# ML estimates for possibly hypothetical materials

crystal & symmetry & functional & L* (CIELAB colour) \\
\hline
intermetallic LaPt$_{2}$Au & P4/mmm & ML-r²SCAN & 77.7 \\
intermetallic Mg$_{5}$InSn$_{4}$ & P4/mmm & ML-r²SCAN & 88.9 \\
intermetallic Mg$_{5}$Y$_{6}$Mn & I$\bar{4}$m2 & ML-r²SCAN & 78.4 \\
intermetallic YbFeSn & P$\bar{6}$2m & ML-r²SCAN & 77.7 \\
intermetallic YHf$_{2}$Li$_{2}$ & I4/mmm & ML-r²SCAN & 79.5 \\
intermetallic RhPdCuGa & F$\bar{4}$3m & ML-r²SCAN & 78.9 \\
cobalt ruthenium nitride Co$_{3}$RuN & Pm$\bar{3}$m & ML-r²SCAN & 80.3 \\
intermetallic ScPdGa$_{3}$ & Cmcm & ML-r²SCAN & 79.4 \\
Ba$_{4}$Sr$_{12}$V$_{3}$Ge$_{6}$Pt$_{23}$ & I4/mmm & ML-r²SCAN & 74.3 \\
intermetallic Ti$_{2}$Mn$_{2}$Al & I4/mmm & ML-r²SCAN & 79.1 \\
intermetallic Ni$_{2}$PtAg & I4/m & ML-r²SCAN & 84.5 \\
nickel gallium phosphide Ni$_{8}$Ga$_{2}$P & P4/mmm & ML-r²SCAN & 83.7 \\
intermetallic Mn$_{4}$Ni$_{7}$Zn & P4/mmm & ML-r²SCAN & 79.8 \\
scandium tin bismuth telluride Sc$_{6}$SnBi$_{2}$Te$_{3}$ & Cmmm & ML-r²SCAN+rVV10 & 69.2 \\
intermetallic Cu$_{2}$AgRh$_{6}$Au$_{3}$ & P$\bar{4}$2m & ML-r²SCAN & 87.3 \\
barium gold indium germanide BaAu$_{7}$In$_{2}$Ge$_{2}$ & C2/m & ML-r²SCAN & 84.3 \\
Ba$_{6}$EuMn$_{8}$Tl$_{3}$Si$_{8}$ & Imm2 & ML-r²SCAN & 72.4 \\
intermetallic Mn$_{17}$Ru$_{12}$ & I$\bar{4}$3m & ML-r²SCAN & 81.6 \\
titanium palladium antimonide Ti$_{10}$PdSb$_{5}$ & I422 & ML-r²SCAN & 71.4 \\
Hf2Sc3 & C2/c & ML-r²SCAN & 79.6 \\
intermetallic CrNi$_{4}$Sn$_{6}$Pt$_{3}$ & P$\bar{1}$ & ML-r²SCAN & 79.0 \\
Ga$_{5}$Fe$_{5}$Co$_{5}$Ni$_{2}$Pt$_{3}$ & C2/m & ML-r²SCAN & 79.5 \\
barium copper rhodium sulfide Ba$_{2}$CuRhS & P4/mmm & ML-r²SCAN & 68.5 \\
scandium iridium silicide Sc$_{3}$Ir$_{4}$Si$_{4}$ & I$\bar{4}$3m & ML-r²SCAN & 73.0 \\
copper zinc germanide Cu$_{3}$Zn$_{2}$Ge$_{2}$ & R$\bar{3}$m & ML-r²SCAN & 85.3 \\
La$_{18}$Hf$_{6}$Al$_{6}$Fe$_{6}$O$_{5}$ & P2/c & ML-r²SCAN & 77.6 \\
LaAuGa3 & I4mm & ML-r²SCAN & 81.2 \\
intermetallic Mg$_{3}$Pt$_{4}$Ga$_{4}$ & Immm & ML-r²SCAN & 85.0 \\
intermetallic WNi$_{4}$Pd$_{3}$ & I4/mmm & ML-r²SCAN & 86.0 \\
titanium rhodium aluminum germanide TiRh$_{4}$Al$_{2}$Ge & P4/mmm & ML-r²SCAN & 73.9 \\
vanadium iron silicide V$_{2}$FeSi$_{3}$ & P6$_{3}$/mmc & ML-r²SCAN & 75.6 \\
Ba2Rh5GaGe2 & P4/mbm & ML-r²SCAN & 75.2 \\